{"compound": "amorphous Ni0.52Co0.22P0.26", "method": "ML-r²SCAN", "remark": "a learned potential made the glass", "ΔEf [eV per atom]": -0.28}
{"compound": "amorphous Sn0.4Ga0.31In0.29O1.7", "method": "ML-r²SCAN+rVV10", "remark": "a learned potential made the glass", "ΔEf [eV per atom]": -1.83}
{"compound": "amorphous Ni0.4Hf0.27P0.33", "method": "ML-r²SCAN", "remark": "a learned potential made the glass", "ΔEf [eV per atom]": -0.83}
{"compound": "amorphous Si88Mo12 at 2.431 g/cm³", "method": "ML-r²SCAN+rVV10", "remark": "a learned potential made the glass", "ΔEf [eV per atom]": 0.21}
{"compound": "amorphous Al0.72P0.25Si0.03O1.765", "method": "ML-r²SCAN+rVV10", "remark": "a learned potential made the glass", "ΔEf [eV per atom]": -2.98}
{"compound": "amorphous Ge0.44Al0.29Si0.14In0.13O1.79", "method": "ML-r²SCAN+rVV10", "remark": "a learned potential made the glass", "ΔEf [eV per atom]": -2.28}
{"compound": "amorphous Zr0.76La0.16Hf0.08O1.92", "method": "ML-r²SCAN+rVV10", "remark": "a learned potential made the glass", "ΔEf [eV per atom]": -3.70}
{"compound": "amorphous In54Ir46 oxide", "method": "ML-r²SCAN+rVV10", "remark": "a learned potential made the glass", "ΔEf [eV per atom]": -1.65}